Estimates, from a fitted model

For each compound: ML-estimated highest phonon frequency [THz]; ML-estimated mean atomic volume [Å³]; ML-estimated indentation hardness [GPa]; ML-estimated total thermal conductivity [W/(m K)]; ML-estimated bulk modulus [GPa]
Se6F4O2: 21.7, 19.3, 1.6, 1.3, 18.0
Cs3CoO2: 14.8, 28, 1.7, 0.80, 25.8
K3CaCu3F11: 16.6, 14.0, 2.7, 1.7, 54
Sc2Al4Fe2S11: 14.1, 19.4, 3.6, 1.9, 66
CuHfN2: 21.1, 11.7, 9, 10, 192
CoGe2H12O6F6: 80.3, 9.8, 1.5, 1.4, 25.5
Sr0.93Ge0.07Se: 5.06, 30, 1.9, 3.0, 47.6
Ba0.9Ge0.1Se: 5.09, 34, 2.0, 1.2, 40.9
AlInO3: 21.7, 10.7, 12, 14, 210
Ce3H9Ho2Te3: 32.6, 16.4, 4.2, 3.0, 62
CsSiNO: 36.0, 17.6, 6.0, 2.6, 52
CaReH9: 62.6, 9.1, 1.9, 2.5, 29.4
CrAsO4 (chromium arsenate): 28.3, 11.3, 11, 9, 93
cubic Cu0.95Ba0.05O (space group Fm-3m): 16.7, 10.9, 5.4, 4.4, 120
Mn2PHO5: 69.8, 11.1, 4.3, 2.6, 85
KRbAl2ZnO5: 25.6, 14.4, 5.8, 2.1, 78
CaO2 (calcium peroxide): 26.9, 12.2, 4.6, 5.5, 109
CsZnF3 (cesium zinc trifluoride): 12.4, 17.1, 1.9, 2.0, 43.3
LiNi0.25Ga0.2375Mn0.0125Co0.5O2: 19.0, 8.4, 6.9, 4.2, 145
WSO6: 40.3, 13.9, 4.1, 4.3, 30.7
Ag2IrBr6: 6.90, 27, 0.8, 0.58, 19.5
B1.1Rh0.3Ni0.7: 22.2, 8.6, 14, 20, 249
rhombohedral Ba2PCl0.9F0.1 (space group R-3m): 7.55, 35, 2.1, 1.2, 30.4
Li2RhC2: 49.3, 12.3, 5.0, 19, 72
PCuO3: 36.4, 12.7, 4.4, 2.1, 34.3
NdLa3S6: 9.62, 25, 3.0, 1.4, 74
Mn2LiIO6: 24.1, 12.0, 5.2, 1.4, 63
GdSbO4: 22.6, 13.1, 6.8, 5.7, 147
tetragonal HoAl2Cr2 (space group I4/mmm): 10.6, 17.4, 4.6, 8, 90
Tb2Sc4O9: 20.9, 12.5, 11, 4.8, 174
YTb2CoS6: 10.8, 20, 4.0, 1.4, 83
Tl2Sn(AsO3)2: 22.4, 16.9, 1.6, 1.3, 39.5